Estimates from a network trained on simulations for real and hypothetical materials (not calculations)

PdRhPtAl7 in #107
functional: ML-DFT-r2SCAN
DOS at EF: 0.327 per eV per atom

Pt3Pd4Ti in #166
functional: ML-DFT-r2SCAN
DOS at EF: 0.85 per eV per atom